# Approximate values from a learned model for materials that may not exist (not first-principles results)

CuNbBaSi [No. 186] by ML-DFT (r2SCAN) => reflectivity (450 nm) 45.4 %
Al4AuPt3Ca2 [No. 115] by ML-DFT (r2SCAN) => bandwidth of hyperbolic dispersion 0.000 eV